formula, space group, functional, cohesive energy [eV per atom]
CuAg, Pnma, ML-DFT (r2SCAN), 3.26
Al₂GaP₃, Imm2, ML-r2SCAN+rVV10, 4.19
Co₄Ho₉La₃Te₈, I4/mmm, ML-DFT (r2SCAN), 4.83
Au₂CuTi₃, P2₁/m, ML-DFT (r2SCAN), 4.48